Estimates, from a fitted model

# ML-estimated forbidden gap [eV]; ML-estimated thermal conductivity κ [W/(m K)]; ML-estimated polycrystalline shear modulus [GPa]; ML-estimated formation enthalpy [eV atom⁻¹]
B4Na11Nd3O16 = 4.66, 1.83, 32.0, -2.61
SrMgZn0.95Cu0.05WO6 = 3.28, 2.48, 69, -2.63
In15K3Li2S27Sn = 2.35, 1.45, 18.6, -0.90
K4SrV2S8 = 1.96, 0.99, 10.7, -1.38
Al1.02In1.96Ga1.02Sb3.76As0.24 = 0.69, 3.83, 26.6, -0.20
Si0.06Ge0.94 = 0.78, 15.3, 51, -0.03
Ge1.5Si1.5Bi3O10.5 = 3.52, 1.60, 42.8, -1.94
lutetium(III) bromide (LuBr3) = 5.25, 1.48, 9.2, -2.12
CrN3Nd2 (space group Immm) = 0.55, 3.84, 87, -1.39
Ag3Se2Te2V = 0.79, 0.61, 9.8, -0.27
KS3YbZn = 2.47, 1.84, 19.6, -1.68
Ag1.44Cu0.36S (space group R-3m) = 1.41, 0.365, 14.1, -0.15
F2Mg2NbTe8 = 0.75, 0.92, 18.3, -0.95
GeS0.38Se0.62 (space group Pnma) = 1.33, 1.44, 21.2, -0.32
K0.9Na0.1V2O5 = 0.93, 2.10, 24.4, -2.48
Cu4Ga2Ge2Hg2S11 = 1.67, 1.19, 29.3, -0.51